{"formula": "monoclinic IrNi2Dy2Cs3", "sg": "C2/m", "xc": "ML-r2SCAN meta-GGA", "shear modulus [GPa]": 7.4}